Surrogate-model predictions

alpha-GaN, nearest-neighbor pair of P substituting for N and I substituting for N; ML-predicted HSE06; complex binding energy, I_N(+2) + P_N(0) → I_N–P_N(+2) 0.06 eV
monoclinic Ga2O3, Ag_Ga-O_i complex; ML-HSE06; binding energy of the 0 complex 1.18 eV
α-quartz SiO2, substitutional P on the Si site paired with a single Sb atom replacing Si at nearest-neighbour distance; ML-predicted HSE06; fixed-charge binding energy for P_Si(+1) + Sb_Si(+1) → P_Si–Sb_Si(+2) -0.9 eV
4H-SiC, one Ga atom in place of a host C atom and F on the C sublattice side by side; surrogate HSE06; pair binding energy at total charge +2 2.07 eV
monoclinic HfO2, Li on the Hf sublattice in the first coordination shell of one Sc atom in place of a host Hf atom; ML-HSE06; pair binding energy (Li_Hf(+1) + Sc_Hf(-1) → Li_Hf–Sc_Hf(0)) 0.74 eV
wurtzite ZnO, Nb_Zn-Co_i pair; ML-predicted HSE06; pair binding energy at total charge +3 -1.03 eV
HfZrO4 (space group Pc), S on O's site next to W on Zr's site, an ordered alloy; surrogate HSE06; binding energy (positive if they attract) (S_O(+6) + W_Zr(+2) → S_O–W_Zr(+8)) -1.26 eV
wurtzite AlN, V_N defect and Re occupying one Al site side by side; estimated HSE06; binding energy (positive if they attract) (between neutral defects) 2.41 eV